Estimated by a model fitted to DFT

compound & method & W_sep [J/m2] \\
\hline
P6₃/m Nb₃Se₄(101̄0) on a Pnma Co₂Si(001) substrate & ML-estimated r2SCAN+rVV10 & 1.86 \\